Estimates, from a fitted model

For each compound: ML-estimated elastic constant C12 [GPa]; ML-estimated mean atomic volume [Å³ per atom]; ML-estimated modulus of compression [GPa]
Bi₂Hg₃F₉ = 33 16.1 45.7
ZnCrPO₅ = 80 11.2 114
Co₀.₀₂Au₀.₉₈ = 160 16.9 176
Co₀.₉₉₇₇Pt₀.₀₀₂₃ = 160 11.1 192
Y₀.₇La₀.₃ = 26 34 35.9
Pt0.9977Au0.0023 = 250 15.1 288
Na₂Al₂Se₃F₂₆ = 9 13.9 15.8
Se₂NaGa = 27 24 30.9
Nd0.54Y0.46 = 26 33 36.6
Na₀.₇₁Co₀.₉Cd₀.₁O₂ = 76 11.2 98
K₂H₃PdBr₉ = 10 27 11.1
Co₅Ge₂ = 140 11.6 187
Zr₀.₆Nb₀.₄C₀.₉₇ = 130 12.2 246
Bi₀.₉₄Sb₀.₀₆ = 25 35 34.7
cubic Ni₂.₉₉Pd₀.₀₅Al₀.₈₈Ta₀.₀₈ (Pm3̄m) = 150 11.5 183
AlCu₂Ni = 140 12.0 146
MoC = 220 10.3 351
Ag₃Ti = 73 16.9 108
Mg₀.₉₄Co₀.₀₆O₂H₂ = 45 8.1 43.3
Gd0.97Y0.03 = 25 33 38.0
cubic V₀.₇₅Nb₀.₂₅ (Im3̄m) = 120 14.9 159
Sn₃Pb₂Se₇ = 25 27 36.4
Ni3I7 = 19 30 18.1
Eu₀.₁Sr₀.₉Cl₂ = 20 28 36.0
Ni₃.₀₀₉₆Cu₀.₀₃₀₄Al₀.₈₈Ta₀.₀₈ = 150 11.4 182
Sr3MgCl8 = 21 27 34.2
Pt0.3Rh0.7 = 210 14.2 272
Te0.97Se0.03 = 9 34 19.7
Hf₃ZnO₇ = 140 11.7 191
GdIn0.9Ga0.1O3 = 110 13.9 160
K₆CaAl₂F₁₄ = 22 15.7 40.6
Ga₀.₂Al₀.₈ = 52 17.1 76